Machine-learning estimates for materials that may not exist (not first-principles results).

## NiAl(110) on ZnO(10−10) (wurtzite structure)
ML-r2SCAN+rVV10 results
remark: this method failed a lab check
work of separation: 1.67 J/m²

## Mg3AsP (R-3c, No. 167)
ML-HSE06 results
estimated band gap: 1.88 eV

## scandium titanium oxide glass (Ti/(Sc+Ti) = 0.07)
ML-r2SCAN+rVV10 results
remark: a learned potential made the glass
density: 3.84 g/cm³

## Ru2SeBr7Cl3 (C2/c)
ML-r2SCAN+rVV10 results
hole mass: 7.1 m_e

## HfO2(111) (baddeleyite type)–Cu3Au(111) interface
ML-r2SCAN+rVV10 with HSE06 band edges results
electron barrier: 1.92 eV

## In4AsP3 (Amm2), Ge on P's site
ML-r2SCAN+rVV10 with HSE06 band edges results
remark: further charges may be stable
transition level above valence band (0/-1): 0.08 eV

## zircon-type YVO4(100) with an orthorhombic PrScO3(100) overlayer
ML-r2SCAN+rVV10 with HSE06 band edges results
remark: 4f levels left out
valence offset (film less substrate): 0.86 eV

## Li3AcP2 (Cmc21, No. 36)
ML-r²SCAN results
bulk modulus: 49.4 GPa